Surrogate-model predictions

Compound, Functional, Remark, Result
Sc(0001) on TaN(10−11) (ε-TaN structure), surrogate r2SCAN+rVV10, "this method has passed no lab check, and failed one on pairs that react", work of separation (WoS) 4.1 J/m2
P4₂/nmc HgI₂ (001)/R-3m RbLaS₂ (10-14), surrogate r2SCAN+rVV10, -, work of interfacial separation 0.3 J/m2
R-3m PdCoO₂ (0001)/R-3c Al₂O₃ (0001), surrogate r2SCAN+rVV10, this method failed a lab check: work of separation, work of interfacial separation 2.4 J/m2
Mo (110)/baddeleyite-type ZrO₂ (111) interface, surrogate r2SCAN+rVV10, this method failed a lab check: a work of adhesion's change between two substrates, work of separation (WoS) 1.8 J/m2
I4/mcm W₂B (001)/Pnma IrGe (011), surrogate r2SCAN+rVV10, -, work of interfacial separation 4.2 J/m2
P-31c Ti₆O (0001)/Cmcm SrSn (010), surrogate r2SCAN+rVV10, -, work of interfacial separation 1.6 J/m2
Pnnm In₄Se₃ (010)/I-42d MgGeAs₂ (001), surrogate r2SCAN+rVV10, -, work of interfacial separation 0.6 J/m2
Fm-3m ErSb (100)/Im-3m Ir₃Ge₇ (100), surrogate r2SCAN+rVV10, -, work of interfacial separation 1.5 J/m2
I4₁/amd Mo₂N (001)/Fm-3m HgPo (100), surrogate r2SCAN+rVV10, -, work of interfacial separation 2.3 J/m2
P6/mmm YB2(10-11) on Im-3m Mo(100), surrogate r2SCAN+rVV10, -, work of interfacial separation 3.9 J/m2
P4₂/mnm Ti₂N (111)/Cmcm YGe (010), surrogate r2SCAN+rVV10, -, work of interfacial separation 3 J/m2
P6₃/mmc VP (10-10)/I4₁/amd WB (112), surrogate r2SCAN+rVV10, -, work of interfacial separation 2.8 J/m2
Cr (110)/GaN (11−20) interface, surrogate r2SCAN+rVV10, this method failed its lab check, work of separation (WoS) 2.9 J/m2
Fm-3m Al (111)/Pm-3n Nb₃Te (111), surrogate r2SCAN+rVV10, -, work of interfacial separation 3.3 J/m2
Cmcm Fe₃Al₂Si₄ (001)/I4/mmm VNi₃ (001), surrogate r2SCAN+rVV10, -, work of interfacial separation 4.6 J/m2
R-3m Bi(01-12) on Fd-3m PrPt2(111), surrogate r2SCAN+rVV10, -, work of interfacial separation 1.9 J/m2
Pnma NaMgF₃ (001)/Fd-3m La₂Zr₂O₇ (110), surrogate r2SCAN+rVV10, -, work of interfacial separation 0.6 J/m2
Pm-3m VTc (111)/I4/mmm Ba₂ZrS₄ (001), surrogate r2SCAN+rVV10, this method failed a lab check: work of separation, work of interfacial separation 1.7 J/m2
Fm-3m KF (100)/Pnma SrZrO₃ (010), surrogate r2SCAN+rVV10, -, work of interfacial separation 0.8 J/m2
P4/mbm Mo₃B₂ (110)/P4/mmm SrNb₄O₆ (001), surrogate r2SCAN+rVV10, -, work of interfacial separation 2 J/m2
Pm-3m SrTiO₃ (110)/Pnma GdScO₃ (100), surrogate r2SCAN+rVV10, -, work of interfacial separation 3 J/m2
Imm2 Cu2GeTe3(010) on Fd-3m MgCu2(111), surrogate r2SCAN+rVV10, -, work of interfacial separation 1.3 J/m2
I4/mmm SrGa₄ (101)/Pm-3m RuAl (110), surrogate r2SCAN+rVV10, -, work of interfacial separation 3.2 J/m2
P-42₁m BaSe₃ (100)/Fm-3m GeTe (111), surrogate r2SCAN+rVV10, -, work of interfacial separation 0.6 J/m2
Pnma Sr2Sn(001) on Pmc21 InGaN2(010) [wurtzite (10-10)], surrogate r2SCAN+rVV10, -, work of interfacial separation 1.8 J/m2
P-3m1 Co₂AlSi₂ (11-20)/P2₁3 ZrOS (110), surrogate r2SCAN+rVV10, this method failed a lab check: work of separation, work of interfacial separation 1.4 J/m2
I4/m Hf₅Te₄ (100)/Pm-3m NdCd (110), surrogate r2SCAN+rVV10, -, work of interfacial separation 1.2 J/m2
Zn (0001)/GaN (11−20) interface, surrogate r2SCAN+rVV10, this method failed its lab check, work of separation (WoS) 1.3 J/m2
R-3m Tl₂O (0001)/P6₃mc InN (0001)A, surrogate r2SCAN+rVV10, -, work of interfacial separation 1.2 J/m2
Pnnm CuSe2(101) on I41/amd Mo2N(001), surrogate r2SCAN+rVV10, -, work of interfacial separation 2.4 J/m2
Pm-3n Mo₃Ge (100)/Fm-3m HoS (100), surrogate r2SCAN+rVV10, -, work of interfacial separation 2 J/m2
Pm-3m Ti₃AlC (110)/P6/mmm YCu₅ (0001), surrogate r2SCAN+rVV10, -, work of interfacial separation 3.4 J/m2